Approximate values: calculated results with some random noise added.

Note that the approximate r2SCAN meta-GGA binding energy between a solute atom and a vacancy (positive if favourable) for the silver–vacancy pair moving on the iridium sublattice in Ir (iridium) (Fm-3m, fcc) is 0.2 eV.
Turning to a hafnium-on-yttrium substitution in cubic yttria (Ia-3), the approximate PBE0 (0/+) level relative to the valence band maximum amounts to about 5.50 eV.
When the fluorine–vacancy complex (F_{O}–Va_{O}) in tetragonal germania is treated with approximate r2SCAN meta-GGA, the metastable (+/2+) level relative to the valence band maximum is 1.03 eV.
In this work, the relative energy E_rel on an interior Ge lattice site (main interface site taken as zero) for B substituting for Ge or Si at the Ge/Si(111) heterointerface (1.95×10¹⁴ cm⁻²) at the approximate r2SCAN meta-GGA level is about -0.1 eV.
For a system consisting of the carbon–germanium complex (C_{O}–Ge_{Zr}) in monoclinic zirconium dioxide (P2_1/c), the approximate r2SCAN meta-GGA (2+/4+) level relative to the valence band maximum is 1.49 eV.
Approximate r²SCAN (Ansatz, unrelaxed) puts the energy of segregation from the bulk for Ga for Si in plane 3 (site 2, with 4 Si as neighbours) at a contact of amorphous Ti0.50Si0.50 on Si, sample 11 at -0.73 eV.
Estimated E_mig along [0 0 1] for Ta_{i} migration in HfO2 (hafnia) (Pca2_1, polar orthorhombic, +5 charge state) (approximate r2SCAN meta-GGA): 2.58 eV.
Here the interface separation energy for Fm-3m Pt(100) on P4/nmm Ba2OTe(001) (remark: this method failed a lab check: work of separation) is given by approximate r²SCAN+rVV10 as 1.7 J/m2.
Going by approximate HSE06 hybrid DFT, the binding energy Eb (positive if bound) for neutral pair from neutral constituents for the manganese–zinc complex (Mn_{Ga}–Zn_{Ga}) in wurtzite gallium(III) nitride should be 1.30 eV.
The approximate r²SCAN+rVV10 number for the interface separation energy of rhombohedral Ba3Nb2O8 (01-12) grown on orthorhombic LaRhO3 (001) is about 1.65 J/m2.
The approximate r²SCAN+rVV10 with HSE06 band edges value of the barrier height for holes going from HfO2 to Sr2PdO3 for P42/nmc HfO2(101) on Immm Sr2PdO3(001) is -2.15 eV.
The barrier height for electrons going from Zn0.1875Mg0.8125Se to Cd0.0625Mg0.9375Se that approximate HSE06 + SOC assigns to the Mg0.8125Zn0.1875Se/Mg0.9375Cd0.0625Se heterojunction grown on InP(001) is about -0.17 eV.
Evaluating the barrier height for electrons going from AlAs0.875Sb0.125 to Ge for the AlSb0.125As0.875/Ge heterojunction grown on Ge(110) (remark: this method failed a lab check: barrier for electrons) with approximate HSE06 + SOC gives -0.02 eV.
Turning to Si0.5Ge0.5 on (001) Si with Al substitution for either Ge or Si at the interface (1.69×10¹⁴ cm⁻²) (remark: the alloy is an ordered stand-in), the approximate r2SCAN meta-GGA E(Si site, 6th atomic layer of Si) − E(main interface site) amounts to about 0.34 eV.
The table lists the approximate r²SCAN+rVV10 with HSE06 band edges n-type Schottky barrier height for Pt (111) on HfO2 (210) (polar orthorhombic hafnia type) as 3.31 eV.
Modelling the magnesium–magnesium complex (Mg_{Sc}–Mg_{Sc}) in cubic scandia with approximate r2SCAN meta-GGA, one finds that the (2−/0) level relative to the valence band maximum is about 0.21 eV.
